| Crystal | Symmetry | Theory | C$_{abs}$/V of a small sphere in water (700–1350 nm) [μm²/μm³] |
|---|---|---|---|
| orthorhombic BaYAu$_3$ | Cmcm, no. 63 | ML-r2SCAN | 7.21 |
| tetragonal Zr$_5$GeBi$_2$ | I4/mcm, no. 140 | ML-r2SCAN | 5.84 |
| trigonal ordered Sr$_2$In$_{0.5}$Ga$_{1.5}$Ni$_3$ | P3, no. 143 | ML-r2SCAN | 6.96 |
| orthorhombic CaScZn$_3$ | Cmcm, no. 63 | ML-r2SCAN | 4.82 |
| NiIn2Ti3N6 | C2/m | ML-r2SCAN | 6.04 |
| Sr6Zn5Ga10B15Ir4 | Imm2 | ML-r2SCAN | 5.13 |
| Rh6CoIn2C | R-3 | ML-r2SCAN | 3.71 |
| monoclinic La$_4$IrAsTe$_2$ | P2/m, no. 10 | ML-r²SCAN+rVV10 | 5.94 |
| MgZrNb4Fe6 | Immm | ML-r2SCAN | 3.97 |
| tetragonal La$_2$In$_7$Si | P$\bar{4}$m2, no. 115 | ML-r2SCAN | 3.75 |
| rhombohedral Sc$_2$Zn$_3$Rh | R$\bar{3}$m, no. 166 | ML-r2SCAN | 5.89 |
| orthorhombic La$_3$PtTi$_2$ | Cmmm, no. 65 | ML-r2SCAN | 4.09 |
| hexagonal Y$_3$Ta$_6$Co$_6$Re$_2$Pd$_9$ | P6$_3$/mmc, no. 194 | ML-r2SCAN | 3.88 |
| tetragonal La$_2$PtZn | P4/mmm, no. 123 | ML-r2SCAN | 5.83 |
| rhombohedral SnRhNi$_2$ | R$\bar{3}$m, no. 166 | ML-r2SCAN | 4.52 |
| tetragonal Ag$_3$InGa$_{12}$ | P4/mmm, no. 123 | ML-r2SCAN | 0.93 |
| orthorhombic Ir$_2$Zn$_3$Hf$_8$ | Cmmm, no. 65 | ML-r2SCAN | 5.27 |
| rhombohedral Ca$_4$Ga$_{20}$NiSn$_2$Mo$_2$ | R3m, no. 160 | ML-r2SCAN | 3.48 |
| ScCoRh | Imma | ML-r2SCAN | 3.74 |
| rhombohedral Cu$_2$GaGe | R$\bar{3}$m, no. 166 | ML-r2SCAN | 2.28 |
| Pd8Zn2Se | Immm | ML-r2SCAN | 4.71 |
| orthorhombic Fe$_4$Cu$_5$Ge$_6$ | Cmc2$_1$, no. 36 | ML-r2SCAN | 4.12 |
| cubic Ta$_3$ZnC | Pm$\bar{3}$m, no. 221 | ML-r2SCAN | 4.65 |
| tetragonal BaIn$_6$Sn$_2$ | P4/mmm, no. 123 | ML-r2SCAN | 2.38 |